Na3La2NpTe6 (C2/m); ML-r²SCAN+rVV10; electron band mass 0.54 m_0
Si2N2O(110) covered by CaO(100); ML-r²SCAN+rVV10 with HSE06 band edges; valence band offset Ev(CaO) − Ev(Si2N2O) -0.43 eV